Approximate values from a learned model (not simulated directly)

According to ML-r2SCAN with HSE06 band edges, Te-site Cl in Cu$_{2}$BaTe$_{2}$ [I4$_{1}$/amd, tetragonal] (remark: further charges may be stable) has a transition level above valence band (+1/0) of 1.40 eV.
At the ML-HSE06 hybrid DFT level, Se-site F in RhBiSe [P2$_{1}$3, cubic] (remark: further charges may be stable) shows a transition level above valence band (+1/0) of 0.68 eV.
According to ML-r2SCAN with HSE06 band edges, O-site F in barium carbonate (BaCO$_{3}$) [Pnma, orthorhombic] (remark: further charges may be stable) has a transition level above valence band (+1/0) of 3.37 eV.
According to ML-r2SCAN with HSE06 band edges, N-site Ge in tristrontium dinitride (Sr$_{3}$N$_{2}$) [Ia$\bar{3}$, cubic] (remark: further charges may be stable) has a transition level above valence band (+1/0) of 0.98 eV.
According to ML-HSE06 hybrid DFT, O-site F in ordered Hf$_{0.75}$Zr$_{0.25}$O$_{2}$ [P1, triclinic] (remark: further charges may be stable) has a transition level above valence band (+1/0) of 5.25 eV.
At the ML-DD-RSH-CAM level, the O vacancy in ScLaSr$_{2}$K$_{6}$O$_{8}$ [P2$_{1}$, monoclinic] (remark: further charges may be stable) shows a transition level above valence band (+1/0) of 5.06 eV.
According to ML-r2SCAN+rVV10 with HSE06 band edges, the Te vacancy in Cd$_{7}$BeTe$_{8}$ [P2$_{1}$, monoclinic] (remark: further charges may be stable) has a transition level above valence band (+1/0) of 0.71 eV.
According to ML-r2SCAN+rVV10 with HSE06 band edges, a S antisite on the Cu site in Cu$_{5}$LiP$_{2}$S$_{8}$ [Pm, monoclinic] (remark: further charges may be stable) has a transition level above valence band (+1/0) of 0.48 eV.